## Hf3MoZn2 in No. 65
ML-DFT (r2SCAN) results
unscreened plasma frequency: 2.98 eV

## BaNi2O7Os2 in No. 139
ML-DFT (r2SCAN) results
unscreened plasma frequency: 2.75 eV

## F48Mo7Ta in No. 87
ML-DFT (r2SCAN) results
unscreened plasma frequency: 0.27 eV

## BaLa3Y3 in No. 148
ML-DFT (r2SCAN) results
unscreened plasma frequency: 1.65 eV

## Cu2O4ScSe2Sr2 in No. 139
ML-r2SCAN, from the Fermi surface results
mean intraband plasma frequency: 2.17 eV

## Y2Mg28PdRh in P-6m2
ML-DFT (r2SCAN) results
unscreened plasma frequency: 3.62 eV

## COsZr2 in No. 194
ML-DFT (r2SCAN) results
unscreened plasma frequency: 3.75 eV

## Al2CaFePt in No. 129
ML-DFT (r2SCAN) results
unscreened plasma frequency: 3.33 eV

## Y3AlSb2 in P-1
ML-r2SCAN+rVV10 results
unscreened plasma frequency: 2.15 eV

## HfMo2Nb6 in No. 123
ML-DFT (r2SCAN) results
unscreened plasma frequency: 6.12 eV

## Rh6Pb2B in Fm-3m
ML-DFT (r2SCAN) results
unscreened plasma frequency: 3.66 eV

## RhY4Zn2 in No. 166
ML-DFT (r2SCAN) results
unscreened plasma frequency: 2.98 eV

## PdRh2Si in No. 139
ML-DFT (r2SCAN) results
unscreened plasma frequency: 5.22 eV

## P2Ru3SiTi3 in No. 189
ML-DFT (r2SCAN) results
plasma energy ħω_p (r2SCAN): 2.75 eV

## As12Ir4Y in No. 204
ML-DFT (r2SCAN) results
unscreened plasma frequency: 2.18 eV

## MgRu2Se5 in No. 6
ML-r2SCAN+rVV10 results
unscreened plasma frequency: 1.05 eV

## CoCr4CuS8 in No. 216
ML-DFT (r2SCAN) results
unscreened plasma frequency: 1.34 eV

## GeRh2Y2 in No. 15
ML-r2SCAN, from the Fermi surface results
mean intraband plasma frequency: 2.77 eV

## ordered Al1.5Ga0.5CrAg in No. 150
ML-DFT (r2SCAN) results
unscreened plasma frequency: 3.07 eV

## MnSb2Zn7 in No. 139
ML-DFT (r2SCAN) results
unscreened plasma frequency: 4.41 eV

## AlIn4Rh2Si in No. 187
ML-DFT (r2SCAN) results
unscreened plasma frequency: 5.13 eV

## Y2WBSi2C in Cm
ML-DFT (r2SCAN) results
unscreened plasma frequency: 3.04 eV

## Cu2FeGa in No. 166
ML-DFT (r2SCAN) results
unscreened plasma frequency: 4.29 eV

## Hf2MgSc9 in No. 123
ML-DFT (r2SCAN) results
unscreened plasma frequency: 1.88 eV

## HfZrGeC in P-3m1
ML-DFT (r2SCAN) results
unscreened plasma frequency: 4.45 eV

## Ca4F2Zr51 in No. 8
ML-DFT (r2SCAN) results
unscreened plasma frequency: 1.62 eV

## P4Pt2CO in P-3m1
ML-DFT (r2SCAN) results
unscreened plasma frequency: 3.56 eV

## Au7Ir2La2Zn5 in No. 12
ML-DFT (r2SCAN) results
unscreened plasma frequency: 3.51 eV

## Al6Ba13OSi8 in No. 12
ML-DFT (r2SCAN) results
unscreened plasma frequency: 1.19 eV

## CrIrPd2 in No. 123
ML-DFT (r2SCAN) results
unscreened plasma frequency: 5.64 eV

## AgCu5Fe4 in No. 123
ML-DFT (r2SCAN) results
unscreened plasma frequency: 6.21 eV

## Al4IrPt3Y2 in No. 115
ML-DFT (r2SCAN) results
unscreened plasma frequency: 4.31 eV